Compound  Space group  Method  Electron-phonon resistivity at 300 K [uOhm cm]
VNb2Se2Te4  R3m, rhombohedral  ML-PBEsol  163
Zn2CoSi  P2_1, monoclinic  ML-PBEsol  35
CoScGe  Pnma, orthorhombic  ML-r2SCAN  76
Ru2Ge  P-62m  ML-r2SCAN  75
CuY6S5  C2/m, monoclinic  ML-r2SCAN  50
In2TeSe2  R-3m, rhombohedral  ML-PBEsol  104
Sn10VTiTaZr  P3m1, trigonal  ML-r2SCAN  62
Co4MgY  C2/m, monoclinic  ML-r2SCAN  29
NiCuSb2  Pmma  ML-PBEsol  11
dititanium nitride (Ti2N)  P-3m1, trigonal  ML-PBEsol + spin-orbit coupling  37
GaCuNi2  P4/mmm, tetragonal  ML-r2SCAN  9
Nd2LiSi2  P4/mbm, tetragonal  ML-r2SCAN  76
Ir3Tb2Si5  Ibam, orthorhombic  ML-PBEsol  94
Rh2DyB2  I4/mmm, tetragonal  ML-r2SCAN  16
Ba4La2AlZn2Ga9  I-42m  ML-r2SCAN  103
Sr2PtP2  I-42m  ML-r2SCAN  67
FeNbTe2  P21/c  ML-r2SCAN  167
europium (Eu)  Im-3m, cubic  ML-r2SCAN  25
Co4VZr6Ge4B  P-62m, hexagonal  ML-r2SCAN  109
Sc2GeS  Imma, orthorhombic  ML-r2SCAN  27
Au2NbHf2  P4/mbm, tetragonal  ML-r2SCAN  63
Zr2Se  Cmc2_1, orthorhombic  ML-PBEsol + spin-orbit coupling  116
PtRh2Ni  I-4m2, tetragonal  ML-PBEsol  13
Pt8Pd  I4/mmm, tetragonal  ML-r2SCAN  10